Estimates from a network trained on simulations for known or invented materials

With ML-r2SCAN+rVV10, we obtain for the (114) surface of KIr4Si3 [I4/mmm] a γ_surf of 1.38 J/m2.
Calculations on a (10-11)-oriented surface of ordered Zr0.5Ti0.5N [R-3m] with ML-DFT (r2SCAN) yield a γ_surf of 2.30 J/m2.
Calculations on CdSc16Ge7Se32 [P-43m] with ML-HSEsol yield a predicted band gap Eg of 1.11 eV.
With ML-r2SCAN+rVV10 on a learned potential's paths, we obtain for migration of the N vacancy in C9H7ClN2 [P-1] (ion charge: 1, path: the easiest) an activation energy for migration of 1.06 eV.
With ML-HSE06 with spin–orbit coupling, we obtain for the junction between In0.0625Al0.9375As and GaAs0.6875P0.3125, coherently strained to (001)-oriented InP (remark: this method failed a lab check) a valence band discontinuity ΔEv (positive if higher in In0.0625Al0.9375As) of -0.49 eV.
With ML-r2SCAN+rVV10 with HSE06 band edges, we obtain for interstitial Cl (Cl_i) in cesium tetrachlorocadmate [I4/mmm] (remark: further charges may be stable) an E(+1/0) - E_VBM of 1.33 eV.
With ML-DFT (r2SCAN), we obtain for a (11-20)-oriented surface of ordered ZnSe0.5S0.5 [P3m1] a VBM depth below vacuum of 6.10 eV.
Calculations on β-Al1.25In0.5Ga0.25O3/β-Al0.75In0.5Ga0.75O3 on β-Al0.25Ga1.75O3(010) with an ML model of a dielectric-dependent hybrid with spin–orbit coupling (remark: this method failed a lab check) yield a conduction band discontinuity ΔEc (positive if higher in β-Al0.75In0.5Ga0.75O3) of -0.46 eV.
Calculations on palladium pyrophosphate [C2/c] with ML-hybrid DFT (HSE06) yield a high-frequency dielectric constant of 3.54.
Calculations on amorphous Si57Al37Ta6 oxynitride with 30% N with ML-DFT (r2SCAN) (remark: a learned potential made the glass) yield a predicted gap with tail states of 3.19 eV.
Calculations on ScIr3S [Pm-3m] with ML-DFT (r2SCAN) yield a resistivity ρ at 300 K of 36.1 micro-ohm cm.
With ML-r2SCAN+rVV10, we obtain for SiIr2 [P63/mmc] a bulk modulus B of 309 GPa.
With ML-DFT (r2SCAN), we obtain for a (100)-oriented surface of LaCu5Si [P21/c] a γ_surf of 1.31 J/m2.
Calculations on the SnSe2(0001)/rhombohedral LaAlO3(01-12) interface with ML-r2SCAN+rVV10 (remark: this method failed a lab check) yield a work of separation of 0.49 J/m2.
With ML-DFT (r2SCAN), we obtain for a neutral Y-site vacancy (VY) in Y2AuGa [Fm-3m] (in the yttrium-rich limit) an E_f of 1.56 eV.
With ML-r2SCAN+rVV10, we obtain for Rb6InP3S14 [C2/c] a predicted band gap Eg of 2.46 eV.
Calculations on ordered K1.5Li1.5Sb [P21/m] with ML-hybrid DFT (HSE06) yield a predicted band gap Eg of 1.51 eV.
Calculations on LaSiOx glass (La:Si = 78:22) with ML-DFT (r2SCAN) (remark: a learned potential made the glass) yield a total dielectric constant (electronic + ionic) of 21.4.
With ML-DFT (r2SCAN), we obtain for Y2Co2Sn [Immm] a free-carrier plasma frequency of 2.66 eV.
With ML-DFT (r2SCAN), we obtain for the (100) surface of Hg2BeO3 [Cmc21] a VBM depth below vacuum of 5.89 eV.
With ML-DFT (r2SCAN), we obtain for crystalline Mo3Sc on amorphous ZrO2 with 4.5 O/nm² between them (remark: a learned potential made the glass; this method failed a lab check) a metal gate effective work function of 3.68 eV.
With ML-DFT (r2SCAN), we obtain for Ti6HgAu8C [R3m] a resistivity ρ at 300 K of 64 micro-ohm cm.
Calculations on a stack with a mixed oxide of beryllium (50%) and thallium (50%) between amorphous SiO2 and amorphous HfO2 at a coverage of 10.9×10¹⁴ cations/cm² with ML-DFT (r2SCAN) (remark: a learned potential made the glass; this method failed a lab check; the HfO2 is largely crystalline) yield a Vth shift of -0.720 V.
Calculations on Nb2Cr2C3 [R-3m] with ML-DFT (r2SCAN) yield a predicted band gap Eg of 0.00 eV.